compound	symmetry	system	method	percentage of κ_lat carried by phonon coherences
monoclinic Be7Al15Si7As27P2	C2, monoclinic	at 300 K	ML-DFT-r2SCAN	0.6
rhombohedral Na2CdB2Pt2O9	R-3, rhombohedral	at 300 K	ML-DFT-r2SCAN	4.3
monoclinic TiW2O8	C2/m, monoclinic	at 300 K	ML-DFT-r2SCAN	10.7
tetragonal SrMn2V6O6F24	I4/mmm, tetragonal	at 300 K	ML-r2SCAN+rVV10	37.4
triclinic Fe3Co3Cu3Ni2PtO12	P1, triclinic	at 300 K	ML-r2SCAN+U	4.6
orthorhombic LaTaCu2B3O10	Cmme, orthorhombic	at 300 K	ML-r2SCAN+U	10.9
hexagonal LiVSe2	P6_3/mmc, hexagonal	at 300 K	ML-DFT-r2SCAN	3.1
triclinic Bi3TaO8	P-1, triclinic	at 300 K	ML-DFT-r2SCAN	36.2
CsNa2VO4	I-42m	at 300 K	ML-DFT-r2SCAN	11.4
ErGa6CuSe5S3	P21/c	at 300 K	ML-DFT-r2SCAN	10.1
spinel Sc2MgTe4	-	at 300 K	ML-r2SCAN+rVV10	4.3
triclinic MgSn2(BO3)2	P-1, triclinic	at 300 K	ML-DFT-r2SCAN	9.3
cubic ordered MgTe0.125S0.875	F-43m, cubic	at 300 K	ML-DFT-r2SCAN	2.3
monoclinic CuIn5Te8	C2, monoclinic	at 300 K	ML-DFT-r2SCAN	3.3
trigonal TlNiInI6	P312, trigonal	at 300 K	ML-r2SCAN+U+rVV10	14.2
orthorhombic TlHgCr4S8	Pca2_1, orthorhombic	at 300 K	ML-DFT-r2SCAN	8.1
orthorhombic Sm(OH)2Br	Pnma, orthorhombic	at 300 K	ML-DFT-r2SCAN	8.4
triclinic SrRh2(As2O7)2	P-1, triclinic	at 300 K	ML-DFT-r2SCAN	17.3
monoclinic ZnMgCr2F8	C2/m, monoclinic	at 300 K	ML-r2SCAN+U	11.4
tetragonal Sr4SbAsO	I4mm, tetragonal	at 300 K	ML-DFT-r2SCAN	7.7
tetragonal CoInSnSe4	I-4, tetragonal	at 300 K	ML-r2SCAN+rVV10	3.1
rhombohedral CaMg2MoO6	R3, rhombohedral	at 300 K	ML-DFT-r2SCAN	8.6
AgPtTeO6	C2/c	at 300 K	ML-DFT-r2SCAN	2.4
SnTa2O6	P-1	at 300 K	ML-DFT-r2SCAN	15.2
monoclinic RbYGeS4	P2_1, monoclinic	at 300 K	ML-r2SCAN+rVV10	11.8
orthorhombic BeZnGa2As2Te2	P222_1, orthorhombic	at 300 K	ML-DFT-r2SCAN	0.4
rhombohedral YbOCl	R-3m, rhombohedral	at 300 K	ML-r2SCAN+rVV10	0.4
trigonal BaSrV4N8	P-31m, trigonal	at 300 K	ML-r2SCAN+rVV10	4.9
monoclinic BaY2Mo4O16	C2/c, monoclinic	at 300 K	ML-DFT-r2SCAN	37.7
SrMgSe2	Pnma	at 300 K	ML-r2SCAN+rVV10	15.0
monoclinic CsRbBi2S2O10	Pm, monoclinic	at 300 K	ML-DFT-r2SCAN	41.6
BiGaO3	R3c	at 300 K	ML-r2SCAN+U	13.8